Q: What does ML-HSE06 give for silicon aluminum lanthanum oxide glass (Al/(Si+Al+La) = 0.21, La/(Si+Al+La) = 0.19) (remark: a learned potential made the glass)?
A: The estimated band gap including tail states is 5.71 eV.